Rough figures, taken from calculations and perturbed at random.

Within the approximate r2SCAN meta-GGA approximation, the energy of vacancy formation for Pd migration by the vacancy mechanism in Rh (Fm-3m, fcc, on Rh's site, paired with a vacancy of Rh) takes the value 1.45 eV.
The entry for the strontium–sulfur complex (SrHf–SO) in monoclinic hafnium dioxide (remark: S_O–Sr_Hf(+4) may not be converged) records the approximate HSE06 hybrid DFT metastable (3+/4+) thermodynamic transition level below the conduction band edge as 3.34 eV.
Within the approximate HSE06 hybrid DFT approximation, the binding energy of the complex (neutral pair from neutral constituents, > 0 is attractive) for Hf on Al's site next to a vacancy of Al in rhombohedral LaAlO3 (R-3c) takes the value about 4.16 eV.
The approximate HSE06 hybrid DFT functional places the binding energy of the complex (neutral pair from neutral constituents, > 0 is attractive) for the magnesium–germanium complex (MgAl–GeAl) in wurtzite aluminum nitride at about 5.00 eV.
Entry for tetragonal GeO2 (101)/rhombohedral Ga2O3 (10-11): approximate r2SCAN+rVV10 with HSE06 band edges valence-band offset (GeO2 minus Ga2O3) = about 0.89 eV.
Checked the approximate r2SCAN+rVV10 ideal work of separation (unrelaxed) for ML ZrNCl/Ag (110) and got about 0.85 J/m2.
The entry for GeS (100) covered by Ti2AlC (0001) (remark: this method failed a lab check: a barrier's change between two metals on one substrate) records the approximate r2SCAN+rVV10 with HSE06 band edges Schottky barrier Φ_n as about 0.2 eV.
Approximate HSE06 hybrid DFT predicts the metastable (0/1+) thermodynamic transition level below the conduction band edge for the silicon–oxygen complex (SiAl–ON) in wurtzite aluminum nitride (P63mc) to be about 1.98 eV.
